La7AcO8Te2Se2 (Amm2) by ML-HSE06 => estimated VBM–CBM gap 2.76 eV
ZrRu2 on 6H-SiC(000-1) by ML-r2SCAN => γ<sub>int</sub> 0.87 J/m^2
Li<sub>3</sub>MgPt<sub>2</sub> (Amm2) by ML-r2SCAN => enthalpy of formation -0.57 eV/atom
monolayer BiOI on Ta(100) by ML-r²SCAN+rVV10 => unrelaxed work of separation W<sub>sep</sub> 1.09 J/m^2